Estimates from a network trained on simulations for known or invented materials:

Calculations on the (112) facet of BaSr₂TlO₄F (space group I4/mcm) (from the bulk band edges) with ML-HSE06 yield an IP of 4.7 eV.

Calculations on amorphous Ti–Sb–Se (18 at.% Ti, 23 at.% Sb and 59 at.% Se) with ML-r2SCAN with HSE06's shift (remark: a learned potential made the glass; this method failed a lab check) yield a predicted E_Tauc of 1.4 eV.

With ML-HSE06 + spin-orbit coupling, we obtain for the Ga₀.₆₂₅Al₀.₃₇₅P/In₀.₆₂₅Al₀.₁₈₇₅Ga₀.₁₈₇₅P interface on a (001) GaP substrate (remark: this method failed a lab check) a CBM of In₀.₆₂₅Al₀.₁₈₇₅Ga₀.₁₈₇₅P relative to Al₀.₃₇₅Ga₀.₆₂₅P of 0.0 eV.

Calculations on amorphous Sm0.8Sc0.2O1.5 on InAs with ML-r2SCAN with hybrid band edges (remark: a learned potential made the glass; this method failed a lab check; 4f levels left out) yield a CBM of Sm₀.₈Sc₀.₂O₁.₅ relative to InAs of 3.1 eV.

Calculations on CeRh₆Si₄ (space group P6̄m2) with ML-r²SCAN yield a bulk modulus of 214 GPa.

Calculations on Zn₂SiO₄-II with ML-r²SCAN (remark: without LO-TO splitting) yield a highest optical phonon frequency at Γ of 932 1/cm.

Calculations on AlSb(110) covered by AuSn₄(010) with ML-r2SCAN+rVV10 with HSE06 band edges (remark: this method failed a lab check) yield a barrier height Φ_Bn of 1.1 eV.

Calculations on Ba₂GaO₃F (space group P4/nmm) with ML-r²SCAN yield a bulk modulus of 92 GPa.

Calculations on Mg₂BeZn₃Hg₄Se₁₀ (space group I4̄3m) with ML-r2SCAN+rVV10 yield a bulk modulus of 58 GPa.

With ML-r²SCAN, we obtain for HgZnSeS (space group R3m) a predicted electronic band gap of 0.5 eV.

Calculations on the Zr(0001)/CaMg₂Sb₂(0001) interface with ML-r2SCAN+rVV10 (remark: this method failed a lab check) yield an ideal work of separation of 1.7 J/m².

Calculations on amorphous Al₂O₃ with a crystalline VC overlayer with ML-r²SCAN (remark: a learned potential made the glass) yield an unrelaxed W_sep of 0.8 J/m².